Estimates only: a machine-learned model predicted what each named method would give, and no value below is a calculation or measurement. Some random noise has been added.

For the segregation energy (best interface site versus semiconductor bulk, negative values favour pile-up) for the Li interstitial at the interface between LaPt2 (relaxed from COD 1523578) and Ge(111) (remark: an idealized interface), the estimated r2SCAN value is -0.5 eV.
For substitutional In at the boundary between Si(111) and a film of HfH2 (remark: an idealized interface), estimated r2SCAN gives the segregation energy (energy change on moving the dopant from inside the semiconductor to its most stable interface site) as -1.1 eV.
The estimated r2SCAN number for the segregation energy (best interface site versus semiconductor bulk, negative values favour pile-up) of an extra F atom between lattice sites at the interface of Si(001) with an overlayer of BaSi6 (remark: an idealized interface) is -2.8 eV.
With estimated r2SCAN, the dopant segregation energy for the CuAl2/Si(001) interface with Mg on a host lattice site (remark: an idealized interface) is -2.43 eV.
What does estimated r2SCAN give for the segregation energy (minimum dopant energy over interface sites minus its energy within the semiconductor) of interstitial F at the interface between Ti3Cu4 and Ge(001) (remark: an idealized interface)? -1.76 eV.
Property: energy of segregation (dopant at the optimal interface site minus dopant in the semiconductor); system: an extra Mo atom between lattice sites at an interface site in the Be5Au/Si(110) stack (remark: an idealized interface); estimated r2SCAN value: -1.3 eV.
The estimated r2SCAN prediction for the interface segregation energy (referenced to the dopant inside the semiconductor, negative if the best interface site attracts it) of an extra Zr atom between lattice sites at the interface that Si(110) forms with Ir2Si (remark: an idealized interface) is about -3.6 eV.
The entry for a single Mn interstitial at the Ni2Ge/Ge(110) interface (remark: an idealized interface) records the estimated r2SCAN segregation energy as about -3.40 eV.
The estimated r2SCAN functional places the bulk-to-interface segregation energy for interstitial Mo at the plane of contact between TiCu2Al and SiGe(110) (remark: an idealized interface) at -2.86 eV.
If you need the dopant segregation energy (best interface site relative to the semiconductor interior, negative if the interface is preferred) for one S atom in place of a host Ge atom located at the Ge(111)/Sc (hcp) boundary (remark: an idealized interface), estimated r2SCAN gives -4.08 eV.
The estimated r2SCAN data give the segregation energy for Sn on Si(001) with N occupying one Si site at the interface (remark: an idealized interface) as -1.64 eV.
For a system consisting of substitutional Sn on the Si site where Ni2Ga3 meets Si(001) (remark: an idealized interface), the estimated r2SCAN segregation energy (best interface site versus semiconductor bulk, negative values favour pile-up) is -0.40 eV.
Method: estimated r2SCAN; property: interface segregation energy; structure: one O atom in an interstitial position at the Ge(001) face beneath a layer of YGa (remark: an idealized interface); value: about -2.9 eV.
The value we adopt for the estimated r2SCAN segregation energy (energy change on moving the dopant from inside the semiconductor to its most stable interface site) of one P atom in place of a host Si atom at the Si(111) face beneath a layer of Y2In (relaxed from COD 1539401) (remark: an idealized interface) is -0.5 eV.
